Surrogate-model predictions

Task: estimate the ML-r2SCAN+rVV10 result for P6_3/mmc Tc (10-11) grown on P4_2/nmc ZrO2 (001) (remark: this method failed a lab check: work of separation).
Answer: work of separation 1.87 J/m²

Q: What does ML-r2SCAN+rVV10 give for P4_2/mnm IrO2 (110) grown on P4/nmm CaHCl (001) (remark: this method failed a lab check: work of separation)?
A: The work of separation is 0.63 J/m².

Q: What does ML-r2SCAN+rVV10 give for P6_3/mmc PdTe (0001) grown on P2_1/m ZrS3 (001) (remark: this method failed a lab check: work of separation)?
A: The work of separation is 0.63 J/m².

Q: What does ML-r2SCAN+rVV10 give for Pnma CoB(001) on Pnma Nb2C(100)?
A: The work of separation is 5.49 J/m².

Task: estimate the ML-r2SCAN+rVV10 result for Pnnm FeAs2 (010) grown on F-43m ZnS (111)A.
Answer: work of separation 0.8 J/m²

Task: estimate the ML-r2SCAN+rVV10 result for Ce(001) on MoC(10−11) (tungsten carbide structure) (remark: this method has passed no lab check, and failed one on pairs that react).
Answer: work of separation 3.48 J/m²

Task: estimate the ML-r2SCAN+rVV10 result for I4/mcm Ta2Si(211) on Fm-3m YSb(100).
Answer: work of separation 2.06 J/m²

Q: What does ML-r2SCAN+rVV10 give for I4/mcm Co2B(101) on Pm-3m CoAl(111)?
A: The work of separation is 4.67 J/m².

Q: What does ML-r2SCAN+rVV10 give for Fm-3m GdSb(100) on I-42m Cu2HgGeS4(001) (remark: this method failed a lab check: work of separation)?
A: The work of separation is 1.02 J/m².

Task: estimate the ML-r2SCAN+rVV10 result for Pnma PdSi(101) on I4/mcm Hf2Si(101).
Answer: work of separation 3.21 J/m²

Task: estimate the ML-r2SCAN+rVV10 result for P-4m2 AlInAs2 (100) [zincblende (110)] grown on Pnma Sr3SiO (100).
Answer: work of separation 0.97 J/m²

Task: estimate the ML-r2SCAN+rVV10 result for P4/mmm CoPt (101) grown on P6/mmm YSi2 (10-11).
Answer: work of separation 3.1 J/m²

Task: estimate the ML-r2SCAN+rVV10 result for Pm-3m ZrRu (100) grown on Fm-3m PaN (100).
Answer: work of separation 3.91 J/m²

Task: estimate the ML-r2SCAN+rVV10 result for Cmcm YSi(010) on Pnma Sn2S3(001) (remark: this method failed a lab check: work of separation).
Answer: work of separation 1.6 J/m²

Q: What does ML-r2SCAN+rVV10 give for P6_3/mmc TiSe (10-10) grown on P4/mmm TiAlN2 (001) [rock salt (100)]?
A: The work of separation is 1.06 J/m².

Task: estimate the ML-r2SCAN+rVV10 result for Fm-3m Cu (100) grown on Pm-3m AuZn (100).
Answer: work of separation 2.97 J/m²

Task: estimate the ML-r2SCAN+rVV10 result for Fm-3m Pd(110) on Cmcm ZrSi(010).
Answer: work of separation 3.68 J/m²

Task: estimate the ML-r2SCAN+rVV10 result for the Sr (001)/TiAl-ended Ti3AlC (111) interface (remark: this method has passed no lab check, and failed one on pairs that react).
Answer: work of separation 1.68 J/m²

Q: What does ML-r2SCAN+rVV10 give for Fd-3m LuIr2 (111) grown on R-3m KNdTe2 (0001) (remark: this method failed a lab check: work of separation)?
A: The work of separation is 0.76 J/m².

Q: What does ML-r2SCAN+rVV10 give for Fd-3m LaNi2(111) on P63/mmc Cd(0001)?
A: The work of separation is 1.67 J/m².

Task: estimate the ML-r2SCAN+rVV10 result for I4/mmm Pt2Si (112) grown on P4mm BaTiO3 (110) (remark: this method failed a lab check: work of separation).
Answer: work of separation 1.38 J/m²

Task: estimate the ML-r2SCAN+rVV10 result for P21212 Pd7Se4(010) on Fd-3m LuIr2(100).
Answer: work of separation 3.16 J/m²

Task: estimate the ML-r2SCAN+rVV10 result for Cmcm VB(010) on I4/mmm In(101).
Answer: work of separation 3.14 J/m²

Q: What does ML-r2SCAN+rVV10 give for Pm-3m YbIn(110) on P-62m Pd2Ge(10-10)?
A: The work of separation is 2.73 J/m².

Task: estimate the ML-r2SCAN+rVV10 result for Fm-3m CaF2 (110) grown on Fm-3m LiH (100).
Answer: work of separation 0.67 J/m²

Q: What does ML-r2SCAN+rVV10 give for Cmcm TiSi2 (021) grown on P6_3/mmc Dy (0001)?
A: The work of separation is 3.16 J/m².

Task: estimate the ML-r2SCAN+rVV10 result for P63/mmc Ti(0001) on P63/mmc Nb4AlC3(0001).
Answer: work of separation 4.57 J/m²

Task: estimate the ML-r2SCAN+rVV10 result for P6_3mc GaN (11-20) grown on C2/c LaNbO4 (010).
Answer: work of separation 1.73 J/m²

Q: What does ML-r2SCAN+rVV10 give for Fm-3m NbN (100) grown on F-43m ScPtSb (110) (remark: this method failed a lab check: work of separation)?
A: The work of separation is 1.74 J/m².

Task: estimate the ML-r2SCAN+rVV10 result for Fm-3m Th (100) grown on F-43m InP (110) (remark: this method failed a lab check: work of separation).
Answer: work of separation 2.34 J/m²

Task: estimate the ML-r2SCAN+rVV10 result for P6/mmm HfB2 (11-20) grown on Pm-3m TmTl (110).
Answer: work of separation 2.94 J/m²

Task: estimate the ML-r2SCAN+rVV10 result for Pnma SrCaSi(100) on R-3c CaCO3(0001).
Answer: work of separation 0.79 J/m²